Surrogate-model predictions

1. m-hafnium(IV) oxide, Li–Li defect pair (Li_i–Li_Hf): estimated DFT-HSE06 binding energy (positive if they attract) (Fermi level at the conduction band's bottom) 1.33 eV
2. h-boron nitride [P6_3/mmc], F–vacancy defect pair (F_i–V_N): estimated DFT-HSE06 binding energy (positive if they attract) (v_N(0) + F_i(-1) → v_N–F_i(-1)) 2.01 eV
3. diamond cubic elemental silicon [Fd-3m], Be–As defect pair (Be_Si–As_Si): estimated DFT-HSE06 binding energy (positive if they attract) (As_Si(+1) + Be_Si(-2) → As_Si–Be_Si(-1)) 1.12 eV
4. 2H-aluminium nitride, Se–Mg defect pair (Se_N–Mg_Al): surrogate DFT-HSE06 binding energy (positive if they attract) (between neutral defects) 5.43 eV
5. 3C-SiC [F-43m], In on C's site next to interstitial Mn: surrogate DFT-HSE06 binding energy (positive if they attract) (In_C(0) + Mn_i(+2) → In_C–Mn_i(+2)) 1.45 eV
6. wurtzite GaN [P63mc], Si on Ga's site next to interstitial Be: estimated DFT-HSE06 binding energy (positive if they attract) (Si_Ga(+1) + Be_i(+2) + 2 e⁻ → Si_Ga–Be_i(+1)) -0.2 eV
7. cubic diindium trioxide, Y–Sr defect pair (Y_In–Sr_In): ML-estimated DFT-HSE06 binding energy (positive if they attract) (between neutral defects) 0.08 eV
8. theta-aluminum(III) oxide, Zr–Sn defect pair (Zr_Al–Sn_Al): estimated DFT-HSE06 binding energy (positive if they attract) (Fermi level at the conduction band's bottom) 0.6 eV